a-Ta–Sr–O–N (28.3 at.% Ta, 8.4 at.% Sr, 31.6 at.% O and 31.6 at.% N) was studied in ML-r2SCAN+rVV10 (remark: a learned potential made the glass), where its formation energy equals -2.2 eV per atom.

a-Zn–Al–Si–O (35.6 at.% Zn, 6.5 at.% Al, 4.2 at.% Si and 53.7 at.% O) was studied in ML-r2SCAN+rVV10 (remark: a learned potential made the glass), where its formation energy equals -2.0 eV per atom.

Within ML-r2SCAN+rVV10, a-GeAsSe (atomic ratio Ge:As:Se = 9:42:49) (remark: a learned potential made the glass) is found to have a formation energy of 0.0 eV per atom.

a-Al–Ca–Zr–Ta–O (25.6 at.% Al, 6.3 at.% Ca, 5.5 at.% Zr, 2 at.% Ta and 60.6 at.% O) was studied in ML-r2SCAN+rVV10 (remark: a learned potential made the glass), where its formation energy equals -3.3 eV per atom.

Within ML-r2SCAN+rVV10, a-Ta–Hf–Lu–O (13.2 at.% Ta, 12 at.% Hf, 7.1 at.% Lu and 67.7 at.% O) (remark: a learned potential made the glass) is found to have a formation energy of -3.4 eV per atom.

a-Zn–Al–La–O–N (41.1 at.% Zn, 5.1 at.% Al, 5.1 at.% La, 33.1 at.% O and 15.6 at.% N) was studied in ML-r2SCAN+rVV10 (remark: a learned potential made the glass), where its formation energy equals -1.5 eV per atom.

a-Si–Zr–O–N (29.9 at.% Si, 8 at.% Zr, 34.8 at.% O and 27.3 at.% N) was studied in ML-r2SCAN+rVV10 (remark: a learned potential made the glass), where its formation energy equals -2.2 eV per atom.

a-Ga–Zr–La–O–N (17.7 at.% Ga, 12.9 at.% Zr, 12.5 at.% La, 28.4 at.% O and 28.4 at.% N) was studied in ML-r2SCAN+rVV10 (remark: a learned potential made the glass), where its formation energy equals -2.1 eV per atom.

a-Hf–Al–Si–O (16.4 at.% Hf, 9.8 at.% Al, 8.7 at.% Si and 65 at.% O) was studied in ML-r2SCAN+rVV10 (remark: a learned potential made the glass), where its formation energy equals -3.4 eV per atom.

Within ML-r2SCAN+rVV10, a-In–Sr–Al–Ge–O (27.6 at.% In, 5.3 at.% Sr, 5.3 at.% Al, 2.4 at.% Ge and 59.4 at.% O) (remark: a learned potential made the glass) is found to have a formation energy of -2.1 eV per atom.

Within ML-r2SCAN+rVV10, a-Ti–Sc–O (29.6 at.% Ti, 4.4 at.% Sc and 65.9 at.% O) (remark: a learned potential made the glass) is found to have a formation energy of -3.4 eV per atom.

a-Zr–Nb–O (31.8 at.% Zr, 1.3 at.% Nb and 66.9 at.% O) was studied in ML-r2SCAN+rVV10 (remark: a learned potential made the glass), where its formation energy equals -3.6 eV per atom.

amorphous Co63Ta30Zr7 was studied in ML-r2SCAN (remark: a learned potential made the glass), where its formation energy equals 0.0 eV per atom.

a-Si–Ge–Zr–O (23.3 at.% Si, 7.3 at.% Ge, 2.7 at.% Zr and 66.7 at.% O) was studied in ML-r2SCAN+rVV10 (remark: a learned potential made the glass), where its formation energy equals -2.7 eV per atom.

Within ML-r2SCAN+rVV10, a-Si–B–La–O–N (34.8 at.% Si, 3.8 at.% B, 3.8 at.% La, 10.4 at.% O and 47.2 at.% N) (remark: a learned potential made the glass) is found to have a formation energy of -1.4 eV per atom.

amorphous Hf59Nb27Ti14 oxide was studied in ML-r2SCAN+rVV10 (remark: a learned potential made the glass), where its formation energy equals -3.4 eV per atom.

Within ML-r2SCAN+rVV10, a-AlCN (atomic ratio Al:C:N = 67:12:21, 2.272 g/cm3) (remark: a learned potential made the glass) is found to have a formation energy of -0.4 eV per atom.

CoScB amorphous alloy (atomic ratio Co:Sc:B = 69:6:25) was studied in ML-r2SCAN (remark: a learned potential made the glass), where its formation energy equals -0.1 eV per atom.

Within ML-r2SCAN+rVV10, amorphous Al66Ca25Y9 oxide (remark: a learned potential made the glass) is found to have a formation energy of -3.3 eV per atom.

a-SiS (atomic ratio Si:S = 61:39) was studied in ML-r2SCAN+rVV10 (remark: a learned potential made the glass), where its formation energy equals -0.2 eV per atom.

Within ML-r2SCAN+rVV10, a-GeAsTe (atomic ratio Ge:As:Te = 22:12:66) (remark: a learned potential made the glass) is found to have a formation energy of 0.1 eV per atom.

Within ML-r2SCAN+rVV10, amorphous Ga47In45Sn8 oxide (remark: a learned potential made the glass) is found to have a formation energy of -1.9 eV per atom.

Within ML-r2SCAN+rVV10, a-Te3Se7 (remark: a learned potential made the glass) is found to have a formation energy of 0.1 eV per atom.

Within ML-r2SCAN, ZrHfB amorphous alloy (atomic ratio Zr:Hf:B = 45:21:34) (remark: a learned potential made the glass) is found to have a formation energy of -0.3 eV per atom.

a-Hf–Si–Al–O (16 at.% Hf, 14.3 at.% Si, 3.7 at.% Al and 66 at.% O) was studied in ML-r2SCAN+rVV10 (remark: a learned potential made the glass), where its formation energy equals -3.3 eV per atom.

a-InSiTe (atomic ratio In:Si:Te = 20:27:53) was studied in ML-r2SCAN+rVV10 (remark: a learned potential made the glass), where its formation energy equals -0.1 eV per atom.

amorphous Ge22Sb13As4Se61 was studied in ML-r2SCAN+rVV10 (remark: a learned potential made the glass), where its formation energy equals -0.2 eV per atom.

amorphous Si31C25Sc34H10 at 2.275 g/cm³ was studied in ML-r2SCAN+rVV10 (remark: a learned potential made the glass), where its formation energy equals -0.3 eV per atom.

a-WSe (atomic ratio W:Se = 18:82) was studied in ML-r2SCAN+rVV10 (remark: a learned potential made the glass), where its formation energy equals -0.3 eV per atom.

Within ML-r2SCAN+rVV10, a-Si–Ta–P–O–N (18.2 at.% Si, 12.3 at.% Ta, 4.6 at.% P, 37.7 at.% O and 27.3 at.% N) (remark: a learned potential made the glass) is found to have a formation energy of -2.1 eV per atom.

Within ML-r2SCAN+rVV10, a-GeSbSe (atomic ratio Ge:Sb:Se = 11:60:29) (remark: a learned potential made the glass) is found to have a formation energy of 0.0 eV per atom.

Within ML-r2SCAN+rVV10, amorphous Al73Hf27 oxynitride with 46% N (remark: a learned potential made the glass) is found to have a formation energy of -2.4 eV per atom.